ML-r2SCAN with HSE06 band edges gives YGa6 on β-Ga2O3(100) (remark: this method failed a lab check) a Schottky barrier height for holes of 4.05 eV.